# Estimates from a network trained on simulations for materials that may not exist

When CoGaAl2 in Imma is calculated with ML-r2SCAN meta-GGA, the dielectric loss factor ε″ at 633 nm wavelength is 22.2.
When CoCu3Rh8F12 in Imm2 is calculated with ML-r2SCAN meta-GGA, the dielectric loss factor ε″ at 633 nm wavelength is 9.4.
When Zr9InCo4Cu8Sn2 in Pnma is calculated with ML-r2SCAN meta-GGA, the dielectric loss factor ε″ at 633 nm wavelength is 24.8.
When In23SiAs6C2Se8 in P31m is calculated with ML-r2SCAN meta-GGA, the dielectric loss factor ε″ at 633 nm wavelength is 7.5.
We ran ML-r2SCAN meta-GGA on Y2Pd6Si in Immm and found that its dielectric loss factor ε″ at 633 nm wavelength is 18.3.
When Ta2Nb6Ir in P-1 is calculated with ML-r2SCAN meta-GGA, the dielectric loss factor ε″ at 633 nm wavelength is 26.3.
When Sc4NiAu3Pb4 in P-43m is calculated with ML-r2SCAN meta-GGA, the dielectric loss factor ε″ at 633 nm wavelength is 26.8.
When LaMg3Si2 in C2/m is calculated with ML-r2SCAN meta-GGA, the dielectric loss factor ε″ at 633 nm wavelength is 20.9.
We ran ML-r2SCAN meta-GGA on YZrZn8As8 in I4/mmm and found that its dielectric loss factor ε″ at 633 nm wavelength is 12.2.
We ran ML-r2SCAN meta-GGA on Hf2CoGa in C2/m and found that its dielectric loss factor ε″ at 633 nm wavelength is 19.4.
We ran ML-r2SCAN meta-GGA on Mo3ReC4 in P-6m2 and found that its dielectric loss factor ε″ at 633 nm wavelength is 18.0.
We ran ML-r2SCAN meta-GGA on La2In2As in C2/c and found that its dielectric loss factor ε″ at 633 nm wavelength is 16.0.